A fitted model's guesses for materials that may not exist (not calculations).

| formula | symmetry | system | functional | remark | result |
|---|---|---|---|---|---|
| PtSiBr<sub>6</sub> | C2/m, monoclinic | - | ML-r2SCAN+rVV10 shifted to the HSE06 gap | - | energy at which direct absorption first reaches 1 per micrometre 3.00 eV |
| LaTa | C2 | - | ML-r²SCAN | - | spectral reflectance R(λ) at 550 nm 61.5 % |
| AlLaGe | I4<sub>1</sub>md, tetragonal | - | ML-r2SCAN+rVV10 | - | volume 23.6 Å³ per atom |
| tetragonal Ag₂BeGeSe₄ | I4̄ | - | ML-r²SCAN | - | Debye velocity 2.03 km s⁻¹ |
| RhCoSrGe<sub>2</sub> | I-4m2, tetragonal | - | ML-r²SCAN | - | Debye temperature 347 K |
| Pb4SiS6 | Cc | - | ML-r²SCAN | - | optical refractive index 2.79 |
| Tm<sub>3</sub>SbAs<sub>6</sub>O<sub>24</sub> | R3, rhombohedral | - | ML-r2SCAN+U | - | elastic stiffness C13 31 GPa |
| ZrZn<sub>2</sub>GeN<sub>4</sub> | Cc, monoclinic | - | ML-r²SCAN | - | predicted minimum vertical gap between the valence and conduction bands 2.50 eV |
| WCoCr | Cmcm, orthorhombic | - | ML-r²SCAN | - | density of states at the Fermi level 0.64 per eV per atom |
| Y<sub>2</sub>MnBeO<sub>6</sub> | C2/c, monoclinic | - | ML-r2SCAN+U shifted to the HSE06 gap | - | ideal solar cell efficiency for a 0.5 μm thick absorber with direct absorption only 0.3 % |
| Zn<sub>2</sub>CdSrF<sub>8</sub> | I-4, tetragonal | - | ML-r²SCAN | - | elastic stiffness C11 114 GPa |
| In<sub>2</sub>MnNiO<sub>6</sub> | P2<sub>1</sub>/c, monoclinic | at 300 K | ML-r2SCAN+rVV10 | - | lattice thermal diffusivity α<sub>L</sub> 1.15 mm²/s |
| Si<sub>2</sub>Ru<sub>3</sub>Au<sub>11</sub> | P-3m1, trigonal | - | ML-r²SCAN | - | ħω_p (max) 4.61 eV |
| TiGe<sub>2</sub>TeRuS<sub>9</sub> | P-1, triclinic | - | ML-r2SCAN shifted to the HSE06 gap | - | predicted excess of the optical onset over the energy gap 0.141 eV |
| SiSe<sub>4</sub> | P-1, triclinic | - | ML-r2SCAN+rVV10 | - | hole eff. mass (c direction) 1.23 m₀ |
| Y6MnP2S3 | C2/m | - | ML-r²SCAN | - | atomisation energy per atom including spin-orbit effects 5.43 eV atom⁻¹ |
| Ge2Pt2Ga | Cmc21 | - | ML-r²SCAN | - | lowest plasmon excitation energy 17.6 eV |
| TiMg<sub>2</sub>Y<sub>4</sub>Se<sub>10</sub> | C2, monoclinic | at 300 K | ML-r²SCAN | - | lattice thermal conductivity κ<sub>l</sub> in the c direction 1.44 W m-1 K-1 |
| SnMnTb<sub>3</sub>S<sub>7</sub> | P6<sub>3</sub>, hexagonal | - | ML-r²SCAN | - | piezoelectric voltage constant g<sub>33</sub> maximized over crystal orientation 89 mV m/N |
| Pd<sub>2</sub>CaLa<sub>2</sub>Te<sub>7</sub> | R-3m, rhombohedral | - | ML-r²SCAN | - | 400–700 nm absorption cross section per volume of a sphere in water in the small-particle limit 20.5 μm²/μm³ |
| In<sub>4</sub>Sc<sub>3</sub>Pr<sub>4</sub>Ca | P-62m, hexagonal | - | ML-r²SCAN | - | density of states at the Fermi level 0.553 per eV per atom |
| PtBaAsO<sub>6</sub> | P312, trigonal | - | ML-HSE06 | - | reflectivity below the band gap 0.140 |
| Gd2MoO4(RuO3)2 | P21/c | Gd vacancy, in the growth that favours it most | ML-r2SCAN+rVV10 with HSE06 band edges | further charges may be stable | formation energy in the +1 charge state with the Fermi level at the valence band maximum 4.29 eV |
| Pt2AuAl7 | P3m1 | - | ML-r²SCAN | - | formation energy with SOC -0.73 eV atom⁻¹ |